Within ML-r2SCAN, Ta8VIn2 (C2/m, #12) is found to have a reflectivity at 550 nm of 54 %.
GdNi2 (P63/mmc, #194) was studied in ML-r2SCAN, where its reflectivity at 550 nm equals 58 %.